Estimates, from a fitted model

For each compound: ML-estimated band gap [electron volts]; ML-estimated melting temperature [K]; ML-estimated characteristic Debye temperature [kelvin]
Fe3Nb2TaTeO14 = 2.25 1480 400
Ca1.79Mn0.21PbO4 = 2.21 1715 386
EuPb2NCl14 = 2.42 468 137
Hf0.5Ta0.6N0.5O1.4 = 1.45 2362 433
K3Ga3Ge7Te20 = 0.95 796 156
K1.9Cs0.1TeS3 = 2.27 729 176
Sr0.03Ba2.97P3ClO10 = 6.98 1577 346
CaTiSe3 = 0.34 1317 245
Na8SiS6 = 3.37 1152 316
Pb0.8Ag0.2Se = 0.40 1117 159
CaGaCr0.05B0.95Se4 = 2.48 1131 232
VOCl0.8Br0.2 = 1.92 1367 284
Sb2Se1.98Te0.02S = 1.22 839 189
SrGeAs2 = 0.99 1229 227
Ir0.9Rh0.1AsSe = 1.25 1760 349
Tl0.97Na0.03Se = 0.81 798 130
CuInLa3Se7 = 1.82 1476 221
P-3m1 Nd2Te0.4Se0.6S2 = 2.29 1902 246
orthorhombic Ba1.99Sr0.01YInTe5 (Cmc21) = 1.37 1366 175
cubic Co0.5Mn0.5S2 (Pa-3) = 1.01 1262 446
InHg4As1.16Br4.84 = 2.25 590 119
BN0.73O0.27 = 5.70 1428 841
SrEuAs2 = 0.48 1652 222
Sr4.95Ca0.05SO4 = 4.30 2326 361